Output of a DFT surrogate.

| crystal | method | remark | E_form [eV/atom] |
|---|---|---|---|
| amorphous As28Si10Se47S15 | ML-r2SCAN+D3 | a learned potential made the glass | -0.16 |
| amorphous Mg58Sb36Y6 oxide | ML-DFT-r2SCAN | a learned potential made the glass | -2.50 |
| a-AlSiLaOx (Al:Si:La = 37:34:29) | ML-DFT-r2SCAN | a learned potential made the glass | -3.26 |
| amorphous Ga92Sr8 oxide | ML-DFT-r2SCAN | a learned potential made the glass | -2.30 |
| amorphous Si79La21 oxynitride with 20% N | ML-DFT-r2SCAN | a learned potential made the glass | -2.66 |
| a-Ge–Si–Se (23 at.% Ge, 23 at.% Si and 54 at.% Se) | ML-r2SCAN+D3 | a learned potential made the glass | -0.21 |
| a-As–Sb–Te–Se (10 at.% As, 8 at.% Sb, 62 at.% Te and 20 at.% Se) | ML-r2SCAN+D3 | a learned potential made the glass | 0.06 |
| amorphous Sr54Si39Sc7 oxide | ML-DFT-r2SCAN | a learned potential made the glass | -3.22 |
| amorphous As17Ge24S59 | ML-r2SCAN+D3 | a learned potential made the glass | -0.19 |
| a-SiLaTiOx (Si:La:Ti = 58:33:9) | ML-DFT-r2SCAN | a learned potential made the glass | -3.23 |
| a-Ge–Sb–Se (17 at.% Ge, 21 at.% Sb and 62 at.% Se) | ML-r2SCAN+D3 | a learned potential made the glass | -0.19 |
| a-Ge–Se–S (22 at.% Ge, 40 at.% Se and 38 at.% S) | ML-r2SCAN+D3 | a learned potential made the glass | -0.13 |
| a-V–Si–Te–Se (30 at.% V, 21 at.% Si, 24 at.% Te and 25 at.% Se) | ML-r2SCAN+D3 | a learned potential made the glass | -0.59 |
| amorphous Ge23Ga12S35Te30 | ML-r2SCAN+D3 | a learned potential made the glass | -0.24 |
| a-Al–Ge–Te (16 at.% Al, 22 at.% Ge and 62 at.% Te) | ML-r2SCAN+D3 | a learned potential made the glass | -0.11 |
| amorphous Si15Ge8Sb4Se73 | ML-r2SCAN+D3 | a learned potential made the glass | -0.23 |
| a-Al-Mg-Ta-O-N (cation ratio Al:Mg:Ta = 85:8:7, N/(N+O) = 0.18) | ML-DFT-r2SCAN | a learned potential made the glass | -2.69 |
| a-SiYSrTiOx (Si:Y:Sr:Ti = 43:33:14:10) | ML-DFT-r2SCAN | a learned potential made the glass | -3.33 |
| a-AlMgSiTiOx (Al:Mg:Si:Ti = 43:38:13:6) | ML-DFT-r2SCAN | a learned potential made the glass | -3.03 |
| amorphous Sb40As24Se36 | ML-r2SCAN+D3 | a learned potential made the glass | -0.05 |
| a-Ge–Si–S (30 at.% Ge, 6 at.% Si and 64 at.% S) | ML-r2SCAN+D3 | a learned potential made the glass | -0.33 |
| a-Ge–Si–Sb–Se–S (23 at.% Ge, 11 at.% Si, 14 at.% Sb, 42 at.% Se and 10 at.% S) | ML-r2SCAN+D3 | a learned potential made the glass | -0.21 |
| a-As–Sb–Te (41 at.% As, 5 at.% Sb and 54 at.% Te) | ML-r2SCAN+D3 | a learned potential made the glass | 0.11 |
| a-Al-Ta-O-N (cation ratio Al:Ta = 78:22, N/(N+O) = 0.07) | ML-DFT-r2SCAN | a learned potential made the glass | -2.92 |
| amorphous Ge31As10Te48S11 | ML-r2SCAN+D3 | a learned potential made the glass | 0.02 |
| a-Ga–Ge–S (17 at.% Ga, 25 at.% Ge and 58 at.% S) | ML-r2SCAN+D3 | a learned potential made the glass | -0.42 |
| amorphous silicon scandium oxide (Sc/(Si+Sc) = 0.12) | ML-DFT-r2SCAN | a learned potential made the glass | -2.99 |
| a-Ge–Si–Te (9 at.% Ge, 15 at.% Si and 76 at.% Te) | ML-r2SCAN+D3 | a learned potential made the glass | 0.06 |
| a-Si-Y-Al-O-N (cation ratio Si:Y:Al = 45:30:25, N/(N+O) = 0.4) | ML-DFT-r2SCAN | a learned potential made the glass | -2.45 |
| amorphous Si69Ta21Y10 oxynitride with 39% N | ML-DFT-r2SCAN | a learned potential made the glass | -2.18 |
| amorphous germanium titanium yttrium oxide (Ti/(Ge+Ti+Y) = 0.1, Y/(Ge+Ti+Y) = 0.03) | ML-DFT-r2SCAN | a learned potential made the glass | -2.23 |
| a-Ga–Ge–As–S (4 at.% Ga, 32 at.% Ge, 16 at.% As and 48 at.% S) | ML-r2SCAN+D3 | a learned potential made the glass | -0.18 |